Machine-learning estimates, not calculations

[estimated r²SCAN+rVV10] film of orthorhombic CrB(010) on tetragonal TaO₂(110): interfacial work of separation = 3 J/m^2
[estimated r²SCAN+rVV10] film of orthorhombic PdGe(101) on orthorhombic Nb₂B₃(111): interfacial work of separation = 2.9 J/m^2
[estimated r²SCAN+rVV10] film of hexagonal Co(0001) on cubic Ca(111): interfacial work of separation = 2.6 J/m^2
[estimated r²SCAN+rVV10] film of cubic PdCu₃(110) on orthorhombic MoP₂(010): interfacial work of separation = 2.6 J/m^2
[estimated r²SCAN+rVV10] P-6m2 GaSe(0001) on Fm-3m Rb2TeCl6(111): interfacial work of separation = 0.2 J/m^2
[estimated r²SCAN+rVV10] P63/mmc Tl(10-10) on Amm2 KNbO3(010) (remark: this method failed a lab check: work of separation): interfacial work of separation = 0.5 J/m^2
[estimated r²SCAN+rVV10] film of cubic LaS(100) on rhombohedral Ni₃Se₂(011̄2): interfacial work of separation = 1.3 J/m^2
[estimated r²SCAN+rVV10] film of hexagonal Nb₃S₄(101̄0) on cubic SrTe(100) (remark: this method failed a lab check: work of separation): interfacial work of separation = 1 J/m^2
[estimated r²SCAN+rVV10] film of cubic TmAu(110) on tetragonal CdSnAs₂(110) (remark: this method failed a lab check: work of separation): interfacial work of separation = 1.8 J/m^2
[estimated r²SCAN+rVV10] P42/n Hf3Ge(100) on Pm-3m TbMg(100): interfacial work of separation = 3 J/m^2
[estimated r²SCAN+rVV10] film of cubic Ni(111) on cubic HoHg(110): interfacial work of separation = 3.1 J/m^2
[estimated r²SCAN+rVV10] Cmcm Hf3AlN(010) on P-4m2 Ga2AsP(112) [zincblende (110)] (remark: this method failed a lab check: work of separation): interfacial work of separation = 3 J/m^2
[estimated r²SCAN+rVV10] Pm-3m TaIr3(111) on Cmcm InBr(010) (remark: this method failed a lab check: work of separation): interfacial work of separation = 1.3 J/m^2
[estimated r²SCAN+rVV10] film of orthorhombic Fe₃C(010) on tetragonal NbGa₃(101): interfacial work of separation = 4 J/m^2
[estimated r²SCAN+rVV10] film of tetragonal Co₂B(101) on tetragonal Mo₅Si₃(110): interfacial work of separation = 4.8 J/m^2
[estimated r²SCAN+rVV10] film of orthorhombic CaAg(010) on rhombohedral PdCoO₂(0001): interfacial work of separation = 4.1 J/m^2
[estimated r²SCAN+rVV10] Pd(111)–TiSi-terminated Ti₅Si₃(0001) interface (remark: this method has passed no lab check, and failed one on pairs that react): interfacial work of separation = 4.6 J/m^2
[estimated r²SCAN+rVV10] film of hexagonal Sm(0001) on tetragonal Cu₂CdSnTe₄(001) (remark: this method failed a lab check: work of separation): interfacial work of separation = 2 J/m^2
[estimated r²SCAN+rVV10] film of hexagonal HfB₂(0001) on orthorhombic CaSO₄(001) (remark: this method failed a lab check: work of separation): interfacial work of separation = 0.9 J/m^2
[estimated r²SCAN+rVV10] Pm-3m PrHg(111) on R-3m RbSmO2(0001) (remark: this method failed a lab check: work of separation): interfacial work of separation = 0.4 J/m^2
[estimated r²SCAN+rVV10] film of TaN(101̄1) (P6̄2m) on orthorhombic GdScO₃(100) (remark: this method failed a lab check: work of separation): interfacial work of separation = 2.4 J/m^2
[estimated r²SCAN+rVV10] film of tetragonal NbGa₃(001) on hexagonal Hf(101̄0): interfacial work of separation = 3.8 J/m^2
[estimated r²SCAN+rVV10] P6/mmm ThNi2(0001) on Im-3m Nb(110): interfacial work of separation = 4.6 J/m^2
[estimated r²SCAN+rVV10] film of hexagonal LaCu₂(101̄0) on tetragonal Ti₂N(110): interfacial work of separation = 3.8 J/m^2
[estimated r²SCAN+rVV10] Pm-3m HfIr3(110) on I-42m V3S(110): interfacial work of separation = 4.5 J/m^2
[estimated r²SCAN+rVV10] Im-3m W(110) on Pm-3m TiRe(110): interfacial work of separation = 7.3 J/m^2
[estimated r²SCAN+rVV10] film of cubic Cu(111) on rhombohedral As(0001): interfacial work of separation = 1.4 J/m^2
[estimated r²SCAN+rVV10] film of orthorhombic RuB₂(100) on hexagonal HfB₂(0001): interfacial work of separation = 5.2 J/m^2
[estimated r²SCAN+rVV10] film of tetragonal Gd₂BiO₂(001) on tetragonal Pb₂ZrTiO₆(100) [perovskite (110)] (remark: this method failed a lab check: work of separation): interfacial work of separation = 2.2 J/m^2
[estimated r²SCAN+rVV10] film of orthorhombic Ag₂GeS₃(100) on cubic Rb₂SnCl₆(110): interfacial work of separation = 0.2 J/m^2
[estimated r²SCAN+rVV10] film of cubic Ac(110) on cubic HoRh(111): interfacial work of separation = 2.7 J/m^2
[estimated r²SCAN+rVV10] film of cubic Ta(100) on tetragonal CoPt(101): interfacial work of separation = 4.7 J/m^2